Learned estimates of DFT results (not first-principles results).

Cu₃H₁₈C₂₅N₁₈F₁₅ (Pca2₁) by ML-r²SCAN+rVV10 shifted to the HSE06 gap -> ideal solar cell efficiency for a 0.5 μm thick absorber with direct absorption only 0 %